Estimates, from a fitted model

ML-estimated formation enthalpy [eV/atom]:
Y$_{0.95}$Al$_{0.05}$H$_{1.9}$ | -0.74
Os$_{17}$Cd$_{54}$ (Immm) | 0.19
V$_2$Ge$_5$ | -0.15
LaKRb$_2$Cl$_6$ | -2.43
CrLa$_2$N$_3$ | -1.39
Pd$_3$Li$_5$F$_{14}$ | -2.27
Mg$_5$Nd | -0.09
PbTi$_2$Te | -0.49
Ru$_3$IrCrClO$_9$ | -1.28
ErBrO (R-3m) | -3.29
tripotassium phosphate | -2.52
InCaSi$_2$As$_6$ | -0.38
Na$_{0.05}$Ag$_{1.95}$CI$_3$ (P2$_1$/m) | 0.00
Ga$_2$Zr$_3$O | -1.44
Dy(YbGe)6 | -0.85
Cu$_{8.06}$Ni$_{1.7761}$Pd$_{0.0179}$Ag$_{3.146}$ (P6$_3$/m) | 0.03